Ge0.40625Si0.59375/Ge0.96875Si0.03125 grown on Si(001) by ML-HSE06 + spin-orbit coupling (remark: this method failed a lab check) -> hole barrier from the first layer into the second -0.60 eV
CoNi2Rh (I4/mmm) by ML-DFT-r2SCAN -> predicted band gap 0.00 eV
Ca2Sn3BiSbTe6 (P3) by ML-r2SCAN+rVV10 -> mean lattice thermal conductivity with one isotope of each element at 300 K by the Boltzmann equation in r2SCAN 0.84 W/(m K)
monoclinic Al6CdO16Sc4 (C2/m), neutral O vacancy, O-rich regime by ML-DFT-r2SCAN -> formation energy 5.27 eV
orthorhombic CaH2 (Fmm2) by ML-DFT-r2SCAN -> predicted band gap 3.26 eV
amorphous Al43Mo41Sr16 oxide by ML-r2SCAN+rVV10 (remark: a learned potential made the glass) -> density 4.25 g/cm³
L12 VIr3 (111) contact on trigonal SnSe2 (0001) by ML-r2SCAN+rVV10 with HSE06 band edges (remark: this method failed a lab check) -> electron barrier 0.20 eV
amorphous As-Se-Ge (26 at.% Se and 12 at.% Ge, balance As) by an ML model of a learned potential -> density 4.47 g/cm³